Neural-network predictions for known or invented materials

Formula & Functional & Remark & Separation work [J m⁻²] \\
\hline
NaBr(110) on an InSb(100) substrate & ML-r2SCAN+rVV10 & this method failed a lab check & 0.4 \\
Pbcn BiVO4(010) on P-421m AgYTe2(001) & ML-r2SCAN+rVV10 & this method failed a lab check & 0.7 \\